## amorphous zirconium-boron (33 at.% Zr and 67 at.% B, 2.865 g/cm3)
ML-r2SCAN+rVV10 results
remark: a learned potential made the glass
modulus of elasticity in tension: 321 GPa

## amorphous Si<sub>29.2</sub>B<sub>14.4</sub>O<sub>9.6</sub>N<sub>46.9</sub>
ML-r2SCAN+rVV10 results
remark: a learned potential made the glass
modulus of elasticity in tension: 204 GPa

## Mg2OS in Pmmn, (001) surface
ML-r2SCAN results
ionisation energy: 5.57 eV

## Pm-3m Pd3Sn(110) on P-3m1 La2O3(01-11)
ML-r2SCAN+rVV10 with HSE06 band edges results
remark: this method failed a lab check
n-type SBH: 2.59 eV

## U<sub>3</sub>Al<sub>13</sub>Cr<sub>2</sub>Ni<sub>5</sub> in Fmmm, No. 69
ML-r2SCAN results
intraband plasma frequency: 1.85 eV

## CaNiAl<sub>4</sub>O<sub>8</sub> in R3m, No. 160
ML-r2SCAN+U results
m<sub>h</sub>: 9.0 m0

## LuCo<sub>5</sub>P<sub>3</sub> in Pnma, No. 62
ML-PBEsol results
resistivity ρ at 300 K: 110 μΩ·cm

## NaErO2 in C2/c, Mg on Er's site, in the growth that favours it most
ML-r2SCAN with HSE06 band edges results
remark: further charges may be stable
formation energy with the Fermi level at midgap: -0.44 eV